Predictions of a model fitted to DFT:

| Formula | Symmetry | Theory | Cohesive energy per atom with spin-orbit coupling (SOC) [eV per atom] |
|---|---|---|---|
| tetragonal LaAgPb2 | P4/mmm | ML-r²SCAN | 3.2 |
| tetragonal YRh5As | P4/mmm | ML-r²SCAN | 5.3 |